Predictions of a model fitted to DFT.

[ML-r2SCAN] Co4MnSi5 in P4/mmm: K/G = 2.12
[ML-r2SCAN] Ti2OsAl in Pmma: K/G = 1.95
[ML-r2SCAN] Ag2Nb2O21V6 in P63/m: K/G = 2.23
[ML-r2SCAN+U+rVV10] W2O5 in Pmmn: K/G = 2.60
[ML-r2SCAN] Mn3MoTi2 in P4/mmm: K/G = 2.05
[ML-r2SCAN] Ba2Ni2Pt in Immm: K/G = 2.77
[ML-r2SCAN] LaRu4Si4Y3 in P4mm: K/G = 1.65
[ML-r2SCAN] FeMnPd6Pt6Zn2 in P4/mmm: K/G = 2.94
[ML-r2SCAN] Al3In2PdScY2 in Amm2: K/G = 1.54
[ML-r2SCAN] Fe4GaZn5 in Pmmm: K/G = 2.25
[ML-r2SCAN] BaGeInMg2 in I4mm: K/G = 1.28
[ML-r2SCAN+rVV10] SrMg2Te3 in Fm-3m: K/G = 1.85
[ML-r2SCAN] B4Be5Mg2 in Fmmm: K/G = 1.36
[ML-r2SCAN] AlCu4Ir7Si5Y3 in C2/m: K/G = 2.06
[ML-r2SCAN+rVV10] Ba17Ga7N8Sn7 in P4/nmm: K/G = 1.63
[ML-r2SCAN] Au2Cr7Cu2 in C2/m: K/G = 1.73
[ML-r2SCAN+U+rVV10] cupric dichromate in C2/c: K/G = 1.70
[ML-r2SCAN] HfNb2Ga in Cmcm: K/G = 2.83
[ML-r2SCAN] Sr4Ge2Bi2Se7O7 in Imma: K/G = 2.16
[ML-r2SCAN] Ni3Au in P-3m1: K/G = 2.88
[ML-r2SCAN+rVV10] CdIn3Sr2 in Cm: K/G = 1.51
[ML-r2SCAN] SrPdPtSi2 in P4/nmm: K/G = 2.46
[ML-r2SCAN] SrY3Zn4 in P4/mmm: K/G = 1.60
[ML-r2SCAN+rVV10] Li2MgSe2 in P-3m1: K/G = 1.50
[ML-r2SCAN] Ba2CoGa12In12Pt in Pmm2: K/G = 2.52
[ML-r2SCAN] O24Rb6Sn3W in R3: K/G = 2.18
[ML-r2SCAN] BaP2Pt8 in C2/m: K/G = 3.20
[ML-r2SCAN+rVV10] Cd2Hf3S8 in Cmcm: K/G = 2.74
[ML-r2SCAN] La4AlGe in F-43m: K/G = 2.32
[ML-r2SCAN] Ag9AsP2 in P21/c: K/G = 4.14
[ML-r2SCAN] Ba2Rh2SiSn2 in C2/m: K/G = 2.09
[ML-r2SCAN+rVV10] HgSnSe in Cmcm: K/G = 2.53